Predictions of a model fitted to DFT for known or invented materials:

1. C15 PrPt2(110) on a tetragonal TaRu(101) substrate: ML-r2SCAN+rVV10 contact potential V_c -1.0 eV